Estimates from a network trained on simulations for possibly hypothetical materials.

With ML-r²SCAN, we obtain for the (110) facet of Tc3W (space group P42/mmc) a surface energy σ of 3.01 J/m².
Calculations on the YPt3 (100) [Pm-3m]/GaS (0001) [P63/mmc] interface with ML-r2SCAN+rVV10 (remark: this method failed a lab check) yield a work of separation per unit area of 1.01 J/m².
Calculations on Nd2HgO4 (space group C2/m) with ML-HSE (remark: 4f levels left out) yield a predicted bandgap energy of 3.77 eV.
Calculations on the (11-21) facet of Rh2Ag3Rb (space group P6/mmm) with ML-r²SCAN yield a work function of 3.52 eV.
Calculations on GaAsP (P content 31.25%)/In0.3125Al0.4375Ga0.25As0.75P0.25, strained to GaAs (001) with ML-HSE06 with spin–orbit coupling (remark: this method failed a lab check) yield a conduction band offset ΔE_c (positive if lower in GaAs0.6875P0.3125) of 0.07 eV.
Calculations on K6MgTe4 (space group P63mc) with ML-r2SCAN+rVV10 yield an electron effective mass of 0.30 m_e.
With ML-r²SCAN, we obtain for Co2Y7Po2 (space group Imm2) a modulus of rigidity of 30.5 GPa.
Calculations on amorphous Si42H36N22 at 2.211 g/cm³ with ML-r2SCAN+rVV10 (remark: a learned potential made the glass) yield an E-modulus of 94 GPa.
Calculations on glassy Si0.92B0.08OxNy (N/(N+O) = 0.85) with ML-r²SCAN (remark: a learned potential made the glass) yield an ε(0) of 7.8.
With ML-r²SCAN, we obtain for TiIr on ZnO(0001) an interface energy per unit area of -3.00 J/m².
With ML-r2SCAN+U, we obtain for CoBiBaO4 (space group P-1) an electron effective mass of 23.8 m_e.
Calculations on the (100) facet of Sn2PdSi21O48 (space group C2) with ML-r²SCAN yield a VBM depth below vacuum of 7.04 eV.
Calculations on the (102) facet of FeSnTe2 (space group Pmma) with ML-r2SCAN+rVV10 yield a surface energy σ of 0.34 J/m².
With ML-r²SCAN, we obtain for ordered CaMg0.5Zn1.5 (space group Imm2) a bulk modulus K of 40.3 GPa.
With ML-r²SCAN, we obtain for the (10-1) surface of Sr2Ti5N8 (space group C2/m) a VBM depth below vacuum of 3.82 eV.
Calculations on barium cadmium pyrophosphate (space group P-1) (temperature: 300) with ML-r²SCAN yield a r2SCAN-BTE orientationally averaged lattice thermal conductivity at 300 K in the isotopically pure limit of 1.23 W/m·K.